Output of a DFT surrogate for possibly hypothetical materials:

With ML-r²SCAN+rVV10 with HSE06 band edges, we obtain for the SrCaSi (001)/LaBr3 (10-10) heterojunction a valence band discontinuity ΔEv (positive if higher in SrCaSi) of 3.5 eV.
With ML-r²SCAN+rVV10, we obtain for NbRb2F2Cl4 in I4/mmm a hole effective mass mp* of 19 m_e.
With ML-r²SCAN+rVV10, we obtain for Al2Zn7P2S4Cl6 in C222 a ΔEf of -1.1 eV atom⁻¹.
Calculations on BiTbB2Se6 in C2 with ML-r2SCAN yield an average lattice thermal conductivity κL at 300 K without isotope scattering (Boltzmann transport equation, r2SCAN) of 0.9 W/mK.
With ML-r2SCAN, we obtain for AlKTeO5 in Immm a hole effective mass mp* of 2.0 m_e.
With ML-r2SCAN, we obtain for Nb in dilute solid solution in Cu (copper) an E_sol relative to the pure solute element of 1.3 eV.
With ML-r²SCAN+rVV10 with HSE06 band edges, we obtain for the orthorhombic perovskite-type LaGaO3 (120)–Ni (111) interface an n-type barrier height of 2.5 eV.
Calculations on the (001) surface of HfNbO4 in C2/c (from the bulk band edges) with ML-HSE06 yield a valence band maximum below the vacuum level of 5.4 eV.
With ML-r²SCAN+rVV10, we obtain for C7H14O2Cl2 in P1 a CBM effective mass of 4 m_e.
With ML-HSE06 with spin–orbit coupling, we obtain for the junction between GaSb0.6875As0.3125 and Ga0.0625In0.9375As, (001) orientation, at the in-plane lattice constant of InP (remark: this method failed a lab check) a conduction band discontinuity ΔEc (positive if higher in In0.9375Ga0.0625As) of -0.7 eV.
With ML-r2SCAN, we obtain for the (1 0 0) surface plane of PdTh in Pnma a specific surface energy of 1.3 J/m².
With ML-HSE06, we obtain for amorphous Al49As36Fe10Ti5 oxynitride with 11% N (remark: a learned potential made the glass) a predicted band gap (tail states included) of 3.8 eV.